Formula  Space group  Functional  Work function [eV]
Si11PtRh3 (120) surface  No. 26  ML-r²SCAN  4.8